These calculated values have been blurred a little, so none is exact

compound	space group	system	method	binding energy (positive if they attract) (between neutral defects) [eV]
wurtzite ZnO	P63mc	Al on Zn's site next to Cu on Zn's site	approximate HSE06 hybrid DFT	0.42
zinc-blende GaSb	F-43m	interstitial H next to interstitial H	approximate HSE06 hybrid DFT	2.45